However they are worded, all statements below give machine-learned estimates of the named method's results, not calculations or measurements. Some random noise has been added.

The entry for substitutional Se on the O site directly beside Ge on the Si sublattice in zircon, ZrSiO4 records the ML-predicted HSE06 neutral-pair binding energy as about 0.51 eV.
With the ML-predicted HSE06 functional, the pair binding energy (energy of the isolated neutral defects minus that of the neutral pair) for the nearest-neighbour pair of one Ru atom in an interstitial position and Fe occupying one Ce site in CeO2 works out to 3.8 eV.
What does ML-predicted HSE06 give for the pairwise binding energy of S substituting for N in the first coordination shell of the S-on-N substitution in β-Si3N4 (remark: all defects neutral)? 0.4 eV.
For the 1NN complex of an interstitial Ti atom with the Au_i defect in WSe2 (P63/mmc), ML-predicted HSE06 gives the binding energy (separated minus paired, all defects neutral) as 0.5 eV.
[ML-predicted HSE06] The binding energy (neutral pair relative to its separate neutral parts, positive if bound) for the first-neighbour pair formed by Mg on the Al sublattice and Br substituting for O in LaAlO3 is 4.63 eV.
According to ML-predicted HSE06, the defect-pair binding energy for Sb on the Mo sublattice directly beside an extra O atom on the monolayer in monolayer MoTe2 (remark: all defects neutral) equals 0.9 eV.
Here the complex binding energy (sum of the two neutral formation energies minus that of the neutral pair) for Au at an interstitial site with Cu at a site normally held by Hf as its nearest neighbour in HfO2 (P21/c) is given by ML-predicted HSE06 as 2.56 eV.
At the ML-predicted HSE06 level, the defect-pair binding energy for Sb occupying one Zn site adjacent to interstitial Mo in wurtzite ZnO (remark: all defects neutral) is 1.8 eV.
Based on ML-predicted HSE06, the association energy (energy released on pairing, with all species neutral) for the 1NN complex of the Na_i defect with interstitial Cl in rutile SnO2 is estimated at about 1.9 eV.
The predicted neutral complex binding energy for substitutional C on the S site adjacent to the Cr_i defect in ZnS (F-43m), using ML-predicted HSE06, is 5.43 eV.
Density functional theory with ML-predicted HSE06 puts the defect-pair binding energy for the 1NN complex of the O monovacancy with Ru substituting for Si in Si2N2O (remark: all defects neutral) at 4.0 eV.
